Properties predicted by machine learning for materials that may not exist (not simulated directly).

Compound; Symmetry; Case; Method; Remark; Result
zirconium (Zr); P6/mmm; dilute solid solution of ruthenium; ML-r2SCAN; -; ΔH_sol (elemental solute reference) 0.29 eV
Ba4SrMg3Ni4Se4O24 (100) surface; F-43m; -; ML-r2SCAN; -; specific surface energy 0.99 J m⁻²
TiB2–CdZnTe2(001) interface; -; -; ML-r2SCAN; -; interface energy 2.22 J m⁻²
amorphous HfO2/crystalline Ru3Sc interface; -; -; ML-r2SCAN; "a learned potential made the glass; this method failed a lab check"; effective gate work function φm,eff 4.06 eV
W2Si3O12; Cccm; (111) surface; ML-r2SCAN; -; specific surface energy 1.09 J m⁻²
GeMo6S14I4Cl6; Pmc2_1; -; ML-r²SCAN+D4; -; bulk modulus B0 16.3 GPa
CuIn3Si2; P-1; -; ML-r2SCAN; -; plasma frequency 5.28 eV
Mg5Al12In8Co3Ag2; Pmma; -; ML-r2SCAN; -; bulk resistivity at room temperature 20.8 micro-ohm cm